Machine-learning estimates, not calculations

At the ML-r2SCAN+rVV10 level, Pnma Co2Si(101) on P4/nmm BiOCl(001) (remark: this method failed a lab check: work of separation) shows a separation work of 0.72 J m⁻². At the ML-r2SCAN+rVV10 level, R-3m LaCuO2(01-12) on Fdd2 Sr3P4(110) shows a separation work of 1.01 J m⁻². According to ML-r2SCAN+rVV10, Im-3m W(111) grown on Fd-3m TiW(111) [bcc (111)] has a separation work of 7.99 J m⁻². At the ML-r2SCAN+rVV10 level, P4/mmm FePd(001) grown on P6/mmm FeSn(10-10) shows a separation work of 3.45 J m⁻². According to ML-r2SCAN+rVV10, Pm-3m LaPd3(111) grown on Pnma Ni2Ge(001) has a separation work of 3 J m⁻². At the ML-r2SCAN+rVV10 level, Pm-3m ScPt3(111) grown on Pm-3m TiTc(111) shows a separation work of 4.16 J m⁻². According to ML-r2SCAN+rVV10, Fm-3m Au(100) grown on I4/mmm VNi3(101) has a separation work of 3.82 J m⁻². At the ML-r2SCAN+rVV10 level, P-421c Pd4S(001) grown on Cmc21 Bi2SiO5(110) (remark: this method failed a lab check: work of separation) shows a separation work of 1.3 J m⁻². According to ML-r2SCAN+rVV10, I41/amd Sn(100) grown on Fm-3m LaSb(100) has a separation work of 1 J m⁻². At the ML-r2SCAN+rVV10 level, Y(0001)/Ca-terminated CaTiO3(010) (remark: this method failed a lab check: a work of adhesion's change between two substrates) shows an ideal work of separation (W_sep) of 1.46 J m⁻². According to ML-r2SCAN+rVV10, P42/mnm TiO2(100) grown on I-42d CuBSe2(101) has a separation work of 0.74 J m⁻². At the ML-r2SCAN+rVV10 level, Pm-3m FeNi3(111) grown on Fm-3m Al(111) shows a separation work of 3.81 J m⁻². At the ML-r2SCAN+rVV10 level, P6422 TaSi2(0001) grown on Pm-3m ZrRh3(111) shows a separation work of 5.16 J m⁻². At the ML-r2SCAN+rVV10 level, P-6m2 MoP(10-10) on P63/mmc VP(10-10) shows a separation work of 2.9 J m⁻². At the ML-r2SCAN+rVV10 level, P42/mnm ZnF2(110) grown on Fm-3m Ar(100) shows a separation work of 0.13 J m⁻². According to ML-r2SCAN+rVV10, P63/mmc InSe(0001) grown on Ibam Ba2ZnSb2(110) has a separation work of 0.35 J m⁻². According to ML-r2SCAN+rVV10, P6/mmm NbAu2(10-10) grown on P-6m2 TaN(10-11) has a separation work of 4.65 J m⁻². At the ML-r2SCAN+rVV10 level, Ga(010) on CaO(110) (rock salt structure) (remark: this method failed a lab check: a work of adhesion's change between two substrates) shows an ideal work of separation (W_sep) of 1.52 J m⁻². At the ML-r2SCAN+rVV10 level, Fd-3m LaNi2(110) grown on F-43m InAs(110) (remark: this method failed a lab check: work of separation) shows a separation work of 2.15 J m⁻². At the ML-r2SCAN+rVV10 level, P42/mnm Ti2N(110) grown on I41md NbAs(101) shows a separation work of 3.84 J m⁻². According to ML-r2SCAN+rVV10, Fm-3m Ir(111) on Fm-3m HfC(100) has a separation work of 3.62 J m⁻². At the ML-r2SCAN+rVV10 level, P63/mmc NbSe2(0001) on Im-3m W(111) shows a separation work of 2.29 J m⁻². At the ML-r2SCAN+rVV10 level, P63/mmc La(0001) grown on I4/mmm Gd2BiO2(001) shows a separation work of 2.55 J m⁻². At the ML-r2SCAN+rVV10 level, I-42d AgAlSe2(110) grown on P-3m1 MgBe2N2(10-11) shows a separation work of 0.46 J m⁻². At the ML-r2SCAN+rVV10 level, Fm-3m Al(100) grown on P-6m2 MoC(10-11) shows a separation work of 3.45 J m⁻². At the ML-r2SCAN+rVV10 level, P4/mmm TaRu(101) grown on Fm-3m CaS(100) (remark: this method failed a lab check: work of separation) shows a separation work of 1.15 J m⁻². According to ML-r2SCAN+rVV10, Im-3m Nb(100) grown on P63/mmc NiAs(10-11) has a separation work of 3.99 J m⁻². According to ML-r2SCAN+rVV10, Pm-3m CsBr(110) on R-3m RbLuO2(10-14) has a separation work of 0.35 J m⁻². According to ML-r2SCAN+rVV10, P63/m Nb3Se4(10-10) on I-4 ZnGa2S4(100) (remark: this method failed a lab check: work of separation) has a separation work of 0.91 J m⁻². According to ML-r2SCAN+rVV10, Cmcm NbB(001) grown on Cmce Ga(100) has a separation work of 3.03 J m⁻². At the ML-r2SCAN+rVV10 level, Pmc21 AlGaN2(010) [wurtzite (10-10)] on F-43m CdS(110) shows a separation work of 1 J m⁻². At the ML-r2SCAN+rVV10 level, P63/mmc Ti2GaN(0001) on P-3m1 Mg3Nb6O11(0001) (remark: this method failed a lab check: work of separation) shows a separation work of 1.51 J m⁻².